Calculated results with some random noise added

When hafnium substituting for indium paired with an extra, interstitial oxygen atom in crystalline InGaZnO4, with Ga and Zn ordered in rows is calculated with approximate HSE06, the binding energy evaluated at mid-gap is 0.54 eV.
When a single H interstitial adjacent to interstitial N in Si-I is calculated with approximate HSE06, the binding energy (positive if they attract) (H_i(+1) + N_i(-1) → H_i–N_i(0)) is 2.8 eV.
When a single La atom replacing Hf directly beside one Sc atom in place of a host Hf atom in HfZrO4 [Pc] (an ordered alloy) is calculated with approximate HSE06 (remark: the host may rearrange around La_Hf–Sc_Hf(+2); the host may rearrange around La_Hf(+1); the host may rearrange around Sc_Hf(+1)), the reaction energy gain for La_Hf(+1) + Sc_Hf(+1) → La_Hf–Sc_Hf(+2) is 0.89 eV.
We ran approximate HSE06 on the Li_Ga substitutional defect adjacent to Ca on the Ga sublattice in wurtzite GaN (remark: the host may rearrange around Ca_Ga–Li_Ga(0)) and found that its reaction energy gain for Ca_Ga(0) + Li_Ga(0) → Ca_Ga–Li_Ga(0) is 1.48 eV.
We ran approximate HSE06 on a nearest-neighbor pair of Li in place of one Ga atom and Fe on the Ga site in β-Ga2O3 and found that its binding energy (positive if they attract) (Fe_Ga(0) + Li_Ga(0) → Fe_Ga–Li_Ga(0)) is -0.32 eV.
We ran approximate HSE06 on the H_i defect and the Ge-on-La substitution on neighbouring sites in hexagonal La2O3 [P-3m1] (remark: some electrons of Ge_La–H_i(-3) may be the host's own; the host may rearrange around Ge_La–H_i(-3)) and found that its energy lowering upon pairing, Ge_La(-2) + H_i(-1) → Ge_La–H_i(-3) is -0.06 eV.
When a complex of substitutional C on the B site and one S atom in place of a host N atom at nearest-neighbour separation in c-BN is calculated with approximate HSE06 (remark: C_B–S_N(0) can rearrange into a lower defect; C_B–S_N can rearrange into a lower defect), the binding energy, neutral complex from neutral partners is 2.38 eV.
We ran approximate HSE06 on F on O's site next to F on O's site in zircon (ZrSiO4) (remark: the host may rearrange around F_O(-1)) and found that its binding energy at E_F = the host's own trapped electron's level is -0.35 eV.